ML estimates for real and hypothetical materials (not calculations)

[ML-r2SCAN+rVV10 shifted to the HSE06 gap] monoclinic BrF8KRb4Tl2 (Pm, monoclinic): efficiency of an ideal solar cell 0.5 μm thick by direct absorption = 0.6 %
[ML-r2SCAN shifted to the HSE06 gap with spin–orbit coupling] tetragonal Cu2GeSe4Sr (I-42m, tetragonal): efficiency of an ideal solar cell 0.5 μm thick by direct absorption = 22.2 %
[ML-r2SCAN+U shifted to the HSE06 gap] rhombohedral Mn2O14Sb3Y3 (R-3m, rhombohedral): efficiency of an ideal solar cell 0.5 μm thick by direct absorption = 1.9 %
[ML-r2SCAN+rVV10 shifted to the HSE06 gap] orthorhombic Au4La2PRb3Se6 (Cmcm, orthorhombic): efficiency of an ideal solar cell 0.5 μm thick by direct absorption = 23.1 %